Neural-network predictions for known or invented materials (not simulated directly)

ML-r²SCAN+rVV10 gives a-Bi62As16Se15Sb7 (remark: a learned potential made the glass) a formation energy of -0.03 eV/atom.
ML-r²SCAN+rVV10 with HSE06 band edges predicts that rock salt-type KCl(001) covered by Ni(001) has an electron barrier of 2.34 eV.
an ML model of the study of a defect (r²SCAN+rVV10, against HSE06's band edges) predicts that Mn on Sc's site in Ba3ScBi3 in Cmce (remark: further charges may be stable) has a defect's formation energy in mid-gap, under the growth that favours it of 0.50 eV.
ML-DFT (r2SCAN) gives Tb4Si2O7Te3 in I41/amd an electron effective mass of 1.92 electron masses.
ML-r²SCAN with HSE06 band edges gives V_{Sr} in strontium magnesium oxide SrMg5O6 in C2/m (growth conditions giving the lowest defect formation energy) (remark: further charges may be stable) a formation energy with Fermi level in mid gap of -0.78 eV.
ML-r²SCAN+rVV10 with HSE06 band edges gives TiO2-terminated cubic perovskite-type SrTiO3(001) covered by Al(001) an electron barrier of 0.05 eV.
ML-r²SCAN+rVV10 predicts that a-SiO2-B2O3-Al2O3-BaO (molar ratio 65.4:19.5:6.3:8.8) (remark: a learned potential made the glass) has a density of 2.46 g/cm³.
ML-r²SCAN+D3 gives a-Te42Si18Ga18Ge14Se8 (remark: a learned potential made the glass) a formation energy of -0.11 eV/atom.